# Output of a DFT surrogate for known or invented materials (not calculations)

ML-r2SCAN with HSE06 band edges run on PdSb2/ZnS(110) metal-semiconductor junction (remark: this method failed a lab check) finished: barrier height ΦBn = 1.72 eV
ML-r2SCAN with HSE06 band edges run on MoNi3/3C-SiC(100) metal-semiconductor junction (remark: this method failed a lab check) finished: barrier height ΦBn = 0.70 eV